# ML estimates for materials that may not exist

Crystal	Method	Remark	Ideal work of separation (W_sep) [J/m2]
F-43m BP(100) on Im-3m Ta(110)	ML-r²SCAN+rVV10	this method failed a lab check	4.53
I-42d MgGeAs2(100) on Pnma SrZnO2(101)	ML-r²SCAN+rVV10	this method failed a lab check	1.17
I41/amd Sn(100) on I-42d CuInS2(103)	ML-r²SCAN+rVV10	this method failed a lab check	0.83
Hf(10-10) covered by NbSe3(001)	ML-r²SCAN+rVV10	this method failed a lab check	3.22